Surrogate-model predictions

tetragonal TaRu(101)/trigonal Nd2O2Se(01-11) junction
functional: ML-predicted r2SCAN+rVV10
remark: this method failed a lab check: work of separation
interface separation energy: 1.75 J/m²

Fddd TiSi2(001) on P4/nmm SrHCl(001)
functional: ML-predicted r2SCAN+rVV10
remark: this method failed a lab check: work of separation
interface separation energy: 0.54 J/m²

tetragonal TiAl3(001)/monoclinic ZrSe3(001) junction
functional: ML-predicted r2SCAN+rVV10
remark: this method failed a lab check: work of separation
interface separation energy: 1.67 J/m²

rhombohedral Ti5Al2C3(0001)/cubic Nb3Sn(100) junction
functional: ML-predicted r2SCAN+rVV10
interface separation energy: 3.85 J/m²

cubic Ca(100)/cubic Ac(110) junction
functional: ML-predicted r2SCAN+rVV10
interface separation energy: 1.15 J/m²

hexagonal WB2(0001)/orthorhombic IrSi(101) junction
functional: ML-predicted r2SCAN+rVV10
interface separation energy: 4.85 J/m²

hexagonal ScB2(0001)/hexagonal MnAs(10-10) junction
functional: ML-predicted r2SCAN+rVV10
interface separation energy: 2.86 J/m²

Fm-3m CeO2(110) on P21/m HfSe3(001)
functional: ML-predicted r2SCAN+rVV10
interface separation energy: 0.5 J/m²